Estimated by a model fitted to DFT

[ML-predicted HSE06] α-Al2O3, 1NN complex of a single F interstitial with a single Sc atom replacing Al: binding energy (positive if they attract) (between neutral defects) = 0.63 eV
[ML-estimated HSE06] diamond (C), 1NN complex of an interstitial Li atom with a single Cl interstitial: binding energy of the complex formed via Cl_i(0) + Li_i(+1) → Cl_i–Li_i(+1) = 1.56 eV
[ML-predicted HSE06] wurtzite ZnO, Zn atom at an interstitial site beside a Ga atom occupying a Zn site: binding energy with the Fermi level at the valence band's top = -1.06 eV
[estimated HSE06] monoclinic Ga2O3, Ti at a site normally held by Ga directly beside interstitial K: stabilization energy of the pair in Ti_Ga(+1) + K_i(+1) → Ti_Ga–K_i(+2) = -0.32 eV
[surrogate HSE06] zinc-blende InP, S on the P sublattice with one C atom in place of a host In atom as its nearest neighbour: energy released by the reaction C_In(+1) + S_P(+1) → C_In–S_P(+2) = -0.12 eV
[ML-HSE06] diamond cubic Si (Fd-3m), interstitial Cu next to interstitial Na: pair binding energy at total charge +1 = 0.18 eV
[ML-predicted HSE06] molybdenite (MoS2) (P63/mmc), nearest-neighbor pair of a Cr_i interstitial and Ti at a Mo site: energy lowering upon pairing, Ti_Mo(-2) + Cr_i(+2) → Ti_Mo–Cr_i(0) = 2.09 eV
[ML-predicted HSE06] bixbyite Y2O3, Cl_O substitutional defect and the Ag-on-Y substitution on neighbouring sites: equilibrium binding energy at the conduction band's bottom = 1.03 eV